Learned estimates of DFT results for materials that may not exist (not calculations)

| compound | space group | theory | estimated band gap [eV] |
|---|---|---|---|
| trigonal Ti$_{4}$In$_{2}$CN | No. 164 | ML-r²SCAN | 0.00 |